These calculated values have been blurred a little, so none is exact

The complex formed by a hafnium-site vacancy and a hydrogen interstitial in monoclinic hafnium dioxide in P2$_1$/c was studied in approximate HSE06 (remark: the host may rearrange around v_Hf–H_i(+1); the host may rearrange around v_Hf–H_i(0)), where its transition level below conduction band (+1/0) equals 5.01 eV.
The complex formed by a fluorine substitutional on oxygen and a zirconium-site vacancy in hafnium zirconate in Pc (ordered mixed crystal) was studied in approximate HSE06 (remark: F_O–v_Zr(+1) can rearrange into a lower defect; the host may rearrange around F_O–v_Zr(+1); the host may rearrange around F_O–v_Zr(0); F_O–v_Zr can rearrange into a lower defect), where its transition level above valence band (+1/0) equals 1.11 eV.
Si on As's site next to Zn on Ga's site in zinc-blende GaAs in F-43m was studied in approximate HSE06, where its transition level above valence band (-1/-2) equals 0.6 eV.
Within approximate HSE06, the complex formed by the carbon self-interstitial and a fluorine interstitial in 4H-carborundum (remark: the host may rearrange around C_i–F_i(0)) is found to have a binding energy (positive if they attract) (between neutral defects) of 3.3 eV.
Within approximate HSE06, the complex formed by a carbon substitutional on oxygen and a lanthanum substitutional on zirconium in m-zirconium oxide is found to have a binding energy (positive if they attract) (between neutral defects) of 3.35 eV.
Within approximate HSE06, the complex formed by a beryllium substitutional on gallium and a titanium substitutional on gallium in beta-gallia in C2/m (remark: the host may rearrange around Be_Ga–Ti_Ga(+2)) is found to have a transition level above valence band (+2/+1) of 0.21 eV.
Within approximate HSE06, O on N's site next to O on N's site in wurtzite GaN in P63mc is found to have a binding energy (positive if they attract) (O_N(+1) + O_N(+1) → O_N–O_N(+2)) of -0.09 eV.
The complex formed by a substitutional aluminum impurity and a substitutional platinum impurity in diamond cubic elemental silicon was studied in approximate HSE06, where its binding energy (positive if they attract) (Al_Si(-1) + Pt_Si(+1) → Al_Si–Pt_Si(0)) equals 0.5 eV.
Within approximate HSE06, an oxygen–zinc divacancy in zincite (zinc(II) oxide) is found to have a binding energy (positive if they attract) (v_O(+2) + v_Zn(0) → v_O–v_Zn(+2)) of 1.11 eV.
Within approximate HSE06, P on Si's site next to interstitial F in zinc-blende SiGe in F-43m (an ordered alloy) (remark: P_Si–F_i(+2) can rearrange into a lower defect; P_Si(+1) can rearrange into a lower defect; F_i(+1) can rearrange into a lower defect; F_i can rearrange into a lower defect) is found to have a binding energy (positive if they attract) (P_Si(+1) + F_i(+1) → P_Si–F_i(+2)) of -0.46 eV.
Al on C's site next to interstitial H in C in Fd-3m was studied in approximate HSE06, where its binding energy (positive if they attract) (Fermi level at the valence band's top) equals 1.38 eV.
Within approximate r2SCAN, Ni migration by the interstitial mechanism in Si2N2O in Cmc21 (orthorhombic, charge 0) is found to have a migration barrier (along [0 0 1]) of 0.85 eV.
Ta migration by the interstitial mechanism in Al2O3 in R-3c (corundum, charge +5) was studied in approximate r2SCAN (remark: 1 of the search's elastic bands or relaxations gave no result, which could hide a lower path; In r2SCAN a form with the displaced host atom further from the guest, or the host further rearranged, lies up to 0.3 eV below the lowest compact form), where its migration barrier (along [0 0 1]) equals 5.08 eV.